{"compound": "(W,Ti)O_x-inserted amorphous SiO2/HfO2 (inserted cations: 75% W, 25% Ti)", "method": "ML-r²SCAN", "remark": "a learned potential made the glass; this method failed a lab check; the HfO2 is largely crystalline", "threshold voltage shift ΔV_th [V]": -0.191}
{"compound": "Ca4Al2Te2Se5", "space_group": "No. 62", "method": "ML-HSE06", "estimated E_g [eV]": 2.95}
{"compound": "SnS2(0001) with a Mo3Ga(110) overlayer", "method": "ML-r2SCAN+rVV10 with HSE06 band edges", "remark": "this method failed a lab check", "E_c − E_F at the interface [eV]": 0.61}
{"compound": "Li3InRu2Se4S2", "space_group": "No. 164", "method": "ML-r²SCAN", "incompressibility [GPa]": 68}
{"compound": "Ca(OH)F", "space_group": "Pmn21", "method": "ML-r²SCAN", "hole effective mass [m₀]": 4.9}
{"compound": "LaThCo4B4", "space_group": "No. 22", "method": "ML-r²SCAN", "incompressibility [GPa]": 176}
{"compound": "amorphous Ti84Nb16 oxide", "method": "ML-r2SCAN+rVV10", "remark": "a learned potential made the glass", "formation energy [eV atom⁻¹]": -3.21}
{"compound": "Ba2Nb2Cu8O7", "space_group": "No. 38", "method": "ML-r²SCAN", "heat of formation [eV atom⁻¹]": -1.60}
{"compound": "BaTi2As2 (001)", "space_group": "No. 139", "method": "ML-r²SCAN", "r²SCAN ΔE_ads(C) [eV]": 3.51}
{"compound": "Sb2S3", "space_group": "P21/c", "system": "Cl on S's site", "method": "ML-HSE06", "remark": "further charges may be stable", "(+/0) defect level above the top of the valence band [eV]": 1.66}
{"compound": "a-Al0.31Mg0.27Ba0.23Si0.19O1.05N0.2", "method": "ML-r2SCAN+rVV10", "remark": "a learned potential made the glass", "material density [g cm⁻³]": 3.74}
{"compound": "amorphous La50Sc35Ta8Si7 oxide", "method": "an ML model of a learned potential", "mass density ρ_m [g cm⁻³]": 5.46}
{"compound": "a-Se37Ga34Te17Zn12", "method": "ML-r2SCAN+rVV10", "remark": "a learned potential made the glass", "formation energy [eV atom⁻¹]": -0.50}
{"compound": "Y3Lu4Ni2C3 (11-23)", "space_group": "No. 164", "method": "ML-RPBE", "E_ad of O using RPBE [eV]": -2.95}
{"compound": "amorphous Mg0.8Al0.2O1.1/WS2 monolayer", "method": "ML-r2SCAN with hybrid band edges", "remark": "a learned potential made the glass; this method failed a lab check", "electron barrier height [eV]": 2.69}
{"compound": "a-Se43Sb29B28", "method": "ML-r2SCAN+rVV10", "remark": "a learned potential made the glass", "formation energy [eV atom⁻¹]": -0.16}
{"compound": "amorphous Si63La28Al9 oxide", "method": "ML-HSE06", "remark": "a learned potential made the glass", "estimated band gap including tail states [eV]": 5.77}
{"compound": "SrPd5Sn2", "space_group": "Immm", "method": "ML-r²SCAN", "modulus of elasticity in shear [GPa]": 31.2}
{"compound": "a-Si26.8Ta7.2Al1.8O44.3N19.9", "method": "ML-r²SCAN", "remark": "a learned potential made the glass", "estimated band gap including tail states [eV]": 2.47}
{"compound": "BaGa5As2N3", "space_group": "Cm", "method": "ML-r2SCANh", "ε_s": 15.4}
{"compound": "AgScTe2 (111)", "space_group": "No. 10", "system": "from the bulk band edges", "method": "ML-HSE06", "VBM depth below vacuum [eV]": 5.12}
{"compound": "FeAl8 (112)", "space_group": "No. 139", "method": "ML-RPBE", "E_ad of S using RPBE [eV]": -1.55}
{"compound": "Ir(111)/Bi2Se3 monolayer junction", "method": "ML-r2SCAN+rVV10", "work per unit area to rigidly separate the interface [J/m2]": 1.31}
{"compound": "Pb3CdS4 (11-1)", "space_group": "No. 12", "system": "from the bulk band edges", "method": "ML-r2SCAN+rVV10", "VBM depth below vacuum [eV]": 4.75}
{"compound": "VXe2F9", "space_group": "No. 9", "method": "ML-r2SCAN+rVV10", "hole effective mass [m₀]": 11.2}
{"compound": "BaLa2Te4", "space_group": "Cmcm", "system": "(100) surface, from the bulk band edges", "method": "ML-HSE06", "VBM depth below vacuum [eV]": 5.48}
{"compound": "Ta2Zn4Cu9Pt9", "space_group": "P4/mmm", "system": "(001) surface", "method": "ML-r²SCAN", "surface energy γ [J/m2]": 1.56}
{"compound": "amorphous Al0.8Dy0.2O1.5/4H-SiC", "method": "ML-r2SCAN with hybrid band edges", "remark": "a learned potential made the glass; this method failed a lab check; 4f levels left out", "electron barrier height [eV]": 0.91}
{"compound": "amorphous MgO/La2O3-doped GeO2 (8.3 mol% MgO and 4.2 mol% La2O3)", "method": "ML-r2SCAN+rVV10", "remark": "a learned potential made the glass", "formation energy [eV atom⁻¹]": -1.95}
{"compound": "interface of Zn0.375Cd0.625S0.0625Se0.9375 with AlAs1−xSbx (x = 0.5) (substrate: GaAs0.5625Sb0.4375(001))", "method": "ML-HSE06 with spin–orbit coupling", "remark": "this method failed a lab check", "CBO (AlAs0.5Sb0.5 relative to Zn0.375Cd0.625S0.0625Se0.9375) [eV]": 0.88}
{"compound": "Hf5Ge3", "space_group": "I4/mcm", "system": "(211) surface", "method": "ML-r²SCAN", "surface energy γ [J/m2]": 1.87}
{"compound": "a-B2O3-ZnO (46 mol% B2O3, balance ZnO)", "method": "ML-r2SCAN with HSE06's shift", "remark": "a learned potential made the glass; this method failed a lab check", "estimated band gap energy by the Tauc method [eV]": 4.97}